Estimated by a model fitted to DFT

h-BN (P63/mmc), C_i defect paired with Cd on the B sublattice at nearest-neighbour distance by ML-predicted HSE06 (remark: shallow levels aren't counted) => distance of the -2/-3 level below the conduction band 0.49 eV